# Learned estimates of DFT results for known or invented materials

When Pr2MgPtO6 (space group P21/c, #14) is calculated with ML-DFT-r2SCAN (remark: 4f levels left out), the predicted energy gap is 2.6 eV. When the (112) face of Ca2SmAgF8 (space group I4/mmm, #139) is calculated with ML-DFT-r2SCAN (remark: 4f levels left out), the ionisation energy is 6.2 eV. When Ra2CdNpO6 (space group Fm-3m, #225) is calculated with ML-DFT-r2SCAN (remark: without LO-TO splitting), the top zone-centre optical mode is 709 cm⁻¹. When amorphous As43Sb13Se44 is calculated with an ML model of a learned potential, the density is 4.6 g/cm³.